Estimates for ideal, clean interfaces

P4/mbm Nb3Si2(110) on Fm-3m Ag(110) by surrogate r2SCAN+rVV10 => work of separation 2.72 J/m²
Tm(10$\bar{1}$0) [P6$_3$/mmc] grown on Ni$_3$Ge(100) [Pm$\bar{3}$m] by surrogate r2SCAN+rVV10 => work of separation 4.29 J/m²
Pd$_{20}$Te$_7$(01$\bar{1}$2) [R$\bar{3}$] grown on TiSi$_2$(111) [Fddd] by surrogate r2SCAN+rVV10 => work of separation 2.81 J/m²
Cu(111) [Fm$\bar{3}$m] grown on LaCd(110) [Pm$\bar{3}$m] by surrogate r2SCAN+rVV10 => work of separation 2.47 J/m²